Estimates from a network trained on simulations for materials that may not exist

Within ML-DFT-r2SCAN, GaSc2Rb2CsF12 (P-1) is found to have an estimated electronic band gap of 7.2 eV.
Within ML-r2SCAN+rVV10, amorphous 56.8ZnO-20.6Ga2O3-8.4In2O3-14.2SiO2 (mol%) (remark: a learned potential made the glass) is found to have a ΔEf of -1.9 eV per atom.
PtBa2B10 (Pbam) was studied in ML-DFT-r2SCAN, where its bulk resistivity at room temperature equals 38 uOhm cm.
Within ML-r2SCAN+rVV10, the Ba3SiO5(001)/K2PtS2(001) interface (remark: this method failed a lab check) is found to have a work of separation (WoS) of 0.8 J m-2.